Machine-learning estimates, not calculations

3C-SiC, Cl dopant on a C site complexed with a vanadium dopant on a C site by surrogate HSE06 hybrid DFT => Eb (neutral pair from neutral constituents, energy cost of separating the pair) 0.67 eV
monoclinic HfO2 in P21/c, Nb on Hf's site next to interstitial K by ML-predicted HSE06 hybrid DFT => Eb (Nb_Hf (q = -1) + K_i (q = +1) ⇌ (Nb_Hf–K_i) (q = 0), energy cost of separating the pair) 0.53 eV